Surrogate-model predictions

a L21 Co2FeAl(111)/MAX-phase Ti2GaN(0001) junction was studied in estimated r2SCAN+rVV10, where its ideal work of separation equals 5.02 J/m2.